Estimates, from a fitted model

# ML-estimated band gap E_g [electron volts]; ML-estimated melting point [K]; ML-estimated microhardness [HV]; ML-estimated highest Raman-active frequency [cm^-1]; ML-estimated Young's modulus [GPa]
NaZn2SnP3: 1.2 1100 390 351 70
RbCd4In5S12: 2.3 1200 210 354 50
FeHg₂C₄I₂O₄: 2.8 690 230 1722 21
RbNa2InSb2: 0.69 880 170 203 30
YEr2ClO4: 5.6 2300 540 645 120
LaTeI: 2.3 1400 140 156 41
PtS1.8Se0.2: 0.9 1200 270 353 90
Co₂Li₆O₂₄Te₅Ti₃: 2.6 1300 588 813 140
Sr₂Ni₀.₉₃Mn₀.₀₇TeO₆: 3.7 1800 747 759 130
HgRh₂S₄: 1.1 1400 370 386 90
PrAl₂PO₇: 7.0 1800 900 1161 170
Zn0.04Cd0.96S (P63mc): 2.5 1600 120 305 49
NdEuO₃: 3.6 2500 790 547 160
Cs1.88H0.12PtBr6 (Fm-3m): 1.8 770 90 337 16
H3NBr: 4.8 380 57 2850 20
NaCrHg2Te4: 0.49 830 90 240 28